Read every value below as a machine-learned estimate of what the stated method would give, not as a calculation or measurement. Some random noise has been added.

If ML-estimated HSE06 hybrid DFT is used for Br_Te-F_Te in cadmium(II) telluride, the resulting complex binding energy (neutral defects, > 0 is attractive) is 0.33 eV.
In ML-estimated r2SCAN meta-GGA, the relaxed separation energy per unit area associated with the interface between Mg (0001) and Ti-terminated Ti₂AlN (0001) containing 2.0 atoms of B per square nanometre (remark: not checked against measurements) is 2.85 J m⁻².
Turning to In (101) deposited over 0.44 ML of F on CeO₂ (111) (remark: this method failed a lab check: a work of adhesion's change between two substrates), the ML-estimated r²SCAN+rVV10 impurity-modified work of separation amounts to 1.2 J m⁻².
For N on O's site next to interstitial Au in monoclinic ZrO2 (P21/c), ML-estimated HSE06 hybrid DFT gives the pairing energy for neutral pair from neutral constituents (positive means attraction) as about 1.48 eV.
We report the ML-estimated r2SCAN meta-GGA relaxed separation work (lower of the values for leaving the impurity on the film or on the substrate) for MoB (112) covered first with F at a coverage of 0.25 ML and then with Ag (111) (remark: not checked against measurements) as about 0.9 J m⁻².
Method: ML-estimated HSE06 hybrid DFT; property: pair binding energy for neutral defects (isolated defects minus complex); structure: the nickel-strontium pair (Ni(W)–Sr(W)) in 2H-tungsten diselenide (P63/mmc); value: about 0.40 eV.
Here the binding energy (positive if they attract) (between neutral defects) for hafnium at an interstitial site complexed with a substitutional carbon impurity at the oxygen site in wurtzite beryllium oxide is given by ML-estimated HSE06 hybrid DFT as 8.2 eV.
Turning to Si-site Be adjacent to C at an interstitial site in zincblende Si₀.₅Ge₀.₅ (long-range-ordered alloy), the ML-estimated HSE06 hybrid DFT association energy (neutral defects, energy released on pairing) amounts to about 1.6 eV.
The ML-estimated r2SCAN meta-GGA data give the segregation energy per dopant atom for Nb on Ge (100) with one F atom in an interstitial position at the interface (remark: an idealized interface) as -1.2 eV.
The ML-estimated r²SCAN+rVV10 functional places the work of separation (relaxed separated slabs minus the joined interface, per unit area, with the impurity on its preferred side) for an overlayer of Pb (111) on AlPO₄ (101̄2) with 8.1 B atoms per square nanometre at the buried interface (remark: this method failed a lab check: a work of adhesion's change between two substrates) at 0.24 J m⁻².
Based on ML-estimated r2SCAN meta-GGA, the bulk-to-interface segregation energy for interstitial S where Cr₃Si meets SiGe (100) (remark: an idealized interface) is estimated at -1.91 eV.
In the ML-estimated HSE06 hybrid DFT description of the Re_Zn–Si_Se center in SeZn, the binding energy of the complex (positive if bound) for neutral defects is about 3.8 eV.
Method: ML-estimated r2SCAN meta-GGA; property: segregation energy (final minus initial energy as the dopant leaves the semiconductor interior for the best interface site); structure: an extra Fe atom between lattice sites at the plane of contact between LaSe and Si (111) (remark: an idealized interface); value: about -1.2 eV.
Property: interfacial segregation energy (energy at the preferred interface site, taking the semiconductor interior as zero); system: one Mg atom in place of a host Si atom at the Mg (hcp)/Si (110) interface (remark: an idealized interface); ML-estimated r2SCAN meta-GGA value: -2.2 eV.
The short answer is that the ML-estimated HSE06 hybrid DFT full dissociation energy (cost of separating the cluster into a vacancy and individual dopants, all neutral) for the MgSb3V complex in diamond cubic Si (Fd-3m) is 7.1 eV.
With ML-estimated HSE06 hybrid DFT, the binding energy of the complex for neutral defects (positive if bound) for As_Zn-V_Zn in zinc-blende ZnSe is 3.1 eV.
Within ML-estimated HSE06 hybrid DFT, the complex binding energy for neutral defects (isolated defects minus complex) for Sb on Ge's site next to interstitial H in zinc-blende SiGe (F-43m, an ordered alloy) comes to 0.3 eV.
ML-estimated HSE06 hybrid DFT | Ga-site Bi next to a S interstitial defect in zinc blende gallium phosphide (F-43m) | binding energy (positive if they attract) (between neutral defects) | 1.72 eV
